{"formula": "CaNi4Zn", "sg": "R-3m", "xc": "ML-DFT-r2SCAN", "ρ(300 K) [uOhm cm]": 17.4}
{"formula": "Mg3N6Ta2", "sg": "I4/mmm, no. 139", "xc": "ML-DFT-r2SCAN", "ρ(300 K) [uOhm cm]": 48}
{"formula": "Be8Fe2GaPt2Ti", "sg": "Fmm2, no. 42", "xc": "ML-DFT-r2SCAN", "ρ(300 K) [uOhm cm]": 30.4}
{"formula": "Pd5Ta3", "sg": "Cmmm, no. 65", "xc": "ML-DFT-r2SCAN", "ρ(300 K) [uOhm cm]": 38.7}
{"formula": "Co2VSe3", "sg": "P4/mmm", "xc": "ML-DFT-r2SCAN", "ρ(300 K) [uOhm cm]": 81}
{"formula": "Ir2MgPr2", "sg": "Immm, no. 71", "xc": "ML-DFT-r2SCAN", "ρ(300 K) [uOhm cm]": 38.9}
{"formula": "NiTh2Zr", "sg": "P2_1/m, no. 11", "xc": "ML-DFT-r2SCAN", "ρ(300 K) [uOhm cm]": 64}
{"formula": "CGaMo3", "sg": "Cmcm, no. 63", "xc": "ML-DFT-r2SCAN", "ρ(300 K) [uOhm cm]": 55}